Estimates from a network trained on simulations for real and hypothetical materials (not calculations):

formula & space group & functional & ε(0) \\
\hline
C$_{15}$H$_9$Cl$_2$NO$_3$ & P$\bar{1}$ & ML-r2SCAN+rVV10 and HSE06 & 4.1 \\
CoBO$_3$ & C2/c & ML-r2SCAN+U and HSE06 & 8 \\
KNiCl$_3$ & P6$_3$/mmc & ML-r2SCAN+U and HSE06 & 8 \\
NaHgAsO$_4$ & Cmcm & ML-r2SCAN and HSE06 & 10 \\
SrCa$_2$La$_6$O$_{12}$ & P$\bar{6}$ & ML-r2SCAN & 31 \\
Cu$_2$BiTaO$_6$ & R$\bar{3}$ & ML-r2SCAN & 89 \\
Ba3BeO3(O2) & P21/m & ML-r2SCAN & 20 \\
Hf$_3$Pt$_2$CuInSn$_2$ & Imm2 & ML-r2SCAN & 22 \\
BeSe$_2$ & P$\bar{4}$2$_1$m & ML-HSE06 & 8 \\
RbCdHfF$_7$ & Cmcm & ML-r2SCAN and HSE06 & 8 \\
BO$_3$ & P2/m & ML-PBE0 & 4.2 \\
Ca$_2$NbWO$_6$ & P2$_1$/c & ML-r2SCAN+U and HSE06 & 23 \\
RbAlH$_4$ & Pnma & ML-r2SCAN & 6.3 \\
KNaMgNiF$_6$ & P$\bar{1}$ & ML-r2SCAN+U and HSE06 & 7 \\
Be$_{15}$Al$_4$O$_{21}$ & Cm & ML-r2SCAN & 8 \\
KBa$_2$Ca$_2$Sb$_3$ & P$\bar{3}$m1 & ML-r2SCAN and r2SCAN+rVV10 & 14 \\